ML arsenene supported on PtTe | ML-r²SCAN+rVV10 with HSE06 band edges (remark: this method failed a lab check) | Schottky barrier height for electrons 1.10 eV
ML MoTe2 supported on TiSe2 | ML-r²SCAN+rVV10 with HSE06 band edges (remark: this method failed a lab check) | Schottky barrier height for electrons 1.38 eV
monolayer GeS on Sb(01-12) | ML-r²SCAN+rVV10 with HSE06 band edges (remark: this method failed a lab check) | Schottky barrier height for electrons 1.14 eV
ML h-BN supported on RuO2(110) | ML-r²SCAN+rVV10 with HSE06 band edges (remark: this method failed a lab check) | Schottky barrier height for electrons 3.91 eV
ML MoTe2 supported on Pd(110) | ML-r²SCAN+rVV10 with HSE06 band edges (remark: this method failed a lab check) | Schottky barrier height for electrons 0.85 eV
ML WSSe (S side down) supported on AuIn2(111) | ML-r²SCAN+rVV10 with HSE06 band edges (remark: this method failed a lab check) | Schottky barrier height for electrons 0.42 eV
ML HfS2 supported on Ag(110) | ML-r²SCAN+rVV10 with HSE06 band edges (remark: this method failed a lab check) | Schottky barrier height for electrons 0.23 eV
monolayer antimonene on Au(111) | ML-r²SCAN+rVV10 with HSE06 band edges (remark: this method failed a lab check) | Schottky barrier height for electrons 0.76 eV
ML BiOI supported on PdTe2 | ML-r²SCAN+rVV10 with HSE06 band edges (remark: this method failed a lab check) | Schottky barrier height for electrons -0.06 eV
ML arsenene supported on HfTe2 | ML-r²SCAN+rVV10 with HSE06 band edges (remark: this method failed a lab check) | Schottky barrier height for electrons 1.27 eV
monolayer PtSe2 on Ru(11-20) | ML-r²SCAN+rVV10 with HSE06 band edges (remark: this method failed a lab check) | Schottky barrier height for electrons 1.53 eV
ML ZrNCl supported on TiN(110) | ML-r²SCAN+rVV10 with HSE06 band edges (remark: this method failed a lab check) | Schottky barrier height for electrons -0.17 eV